Estimated by a model fitted to DFT

{"compound": "o-HfO2", "space_group": "Pca21", "system": "1NN complex of K at a site normally held by Hf with Ni at an interstitial site", "method": "estimated HSE06", "reaction energy gain for K_Hf(-3) + Ni_i(+1) → K_Hf–Ni_i(-2) [eV]": 1.14}
{"compound": "monoclinic ZrO2", "space_group": "P21/c", "system": "C on O's site next to interstitial Cu", "method": "estimated HSE06", "binding energy (positive if they attract) (C_O(-1) + Cu_i(+1) → C_O–Cu_i(0)) [eV]": 1.6}
{"compound": "zinc-blende GaAs", "space_group": "F-43m", "system": "interstitial H directly beside interstitial Li", "method": "surrogate HSE06", "pair binding energy for a Fermi level at mid-gap [eV]": 0.34}
{"compound": "diamond cubic Si", "space_group": "Fd-3m", "system": "Al on Si's site next to interstitial vanadium (V, which isn't a vacancy)", "method": "ML-predicted HSE06", "binding energy of the complex for (Al_Si–vanadium_i)[+] formed from Al_Si[−] + vanadium_i[2+] (energy cost of separating the pair) [eV]": 1.17}
{"compound": "corundum (Al2O3)", "system": "V_Al defect next to a single As atom replacing Al", "method": "surrogate HSE06", "pair binding energy at total charge -1 [eV]": 2.9}
{"compound": "α-quartz GeO2", "space_group": "P3121", "system": "Na replacing a Ge atom next to substitutional Si on the Ge sublattice", "method": "ML-estimated HSE06", "neutral complex dissociation energy [eV]": 0.68}
{"compound": "zircon-type ZrSiO4", "system": "complex of Cl substituting for O and a W_Zr substitution", "method": "ML-HSE06", "binding energy for Cl_O(-1) + W_Zr(0) → Cl_O–W_Zr(-1) [eV]": 1.4}
{"compound": "tetragonal SrTiO3", "system": "single Mg atom replacing Sr in the first coordination shell of the Fe_Ti substitutional defect", "method": "ML-HSE06", "binding energy (positive if they attract) (between neutral defects) [eV]": 0.02}
{"compound": "bulk 2H-MoS2", "system": "N on S's site next to Sc on Mo's site", "method": "ML-HSE06", "binding energy at E_F = mid-gap [eV]": -0.15}
{"compound": "bixbyite In2O3", "system": "first-neighbour pair formed by interstitial Be and substitutional Sn on the In site", "method": "surrogate HSE06", "binding energy (positive if they attract) (between neutral defects) [eV]": -0.72}
{"compound": "BN", "space_group": "F-43m", "system": "yttrium on the boron site next to a nickel interstitial", "method": "estimated HSE06", "reaction energy gain for Y_B(0) + Ni_i(-2) → Y_B–Ni_i(-2) [eV]": 1.38}
{"compound": "3C-SiC", "space_group": "F-43m", "system": "Hf on Si's site next to vanadium (V, which isn't a vacancy) on C's site", "method": "ML-estimated HSE06 hybrid DFT", "association energy (isolated defects minus complex) for Hf_Si[0] + vanadium_C[+1] → (Hf_Si–vanadium_C)[+1] [eV]": 0.34}
{"compound": "2H-AlN", "system": "single Sn atom replacing Al immediately neighbouring Be occupying one Al site", "method": "ML-predicted HSE06", "energy gain upon Be_Al(-1) + Sn_Al(-1) → Be_Al–Sn_Al(-2) [eV]": -0.17}
{"compound": "beta-Ga2O3", "space_group": "C2/m", "system": "nearest-neighbor pair of a Mo_Ga substitution and Mo replacing a Ga atom", "method": "surrogate HSE06", "complex binding energy, Mo_Ga(+1) + Mo_Ga(+1) → Mo_Ga–Mo_Ga(+2) [eV]": -0.3}
{"compound": "cubic Sc₂O₃", "system": "aluminum atom occupying a scandium lattice site neighboring interstitial vanadium", "method": "estimated HSE06", "binding energy Eb (neutral defects, positive means attraction) [eV]": 0.58}
{"compound": "zinc-blende GaSb", "system": "complex of a vanadium interstitial and the antimony vacancy", "method": "ML-HSE06", "binding energy (positive if they attract) (v_Sb(-1) + vanadium_i(0) → v_Sb–vanadium_i(-1)) [eV]": 1.43}